# Approximate values from a learned model for real and hypothetical materials (not simulated directly)

ML-r2SCAN meta-GGA run on Ag4 Au3 Pb1 Sn3 V1 in #139 finished: plasma frequency = 4.42 eV
ML-r2SCAN+rVV10 with HSE06 band edges run on 1L-InSe in contact with MoSi₂ (110) (remark: this method failed a lab check) finished: electron barrier = 0.24 eV
ML-HSE06 hybrid DFT run on As1 O7 P1 Zn2 in #8, (0 1 0) slab, from the bulk band edges finished: ionization energy = 8.12 eV
ML-r2SCAN with HSE06's shift run on non-crystalline Si₃₁.₇Mg₁₁.₇O₁₉.₈N₃₆.₈ (remark: a learned potential made the glass; this method failed a lab check) finished: predicted Tauc gap = 4.86 eV
ML-r2SCAN with HSE06 band edges run on Cd/GaN (0001) (remark: this method failed a lab check) finished: electron barrier = 0.72 eV
ML-r2SCAN meta-GGA run on Na4Ge4As2O15 in P-1 finished: electron effective mass = 0.44 electron masses
ML-r2SCAN with HSE06's shift run on non-crystalline Al-Ti-La-O (cation ratio Al:Ti:La = 43:32:25) (remark: a learned potential made the glass; this method failed a lab check) finished: predicted Tauc gap = 4.54 eV
ML-r2SCAN meta-GGA run on strontium sulfate in #88, (1 0 1) slab finished: ionization energy = 5.77 eV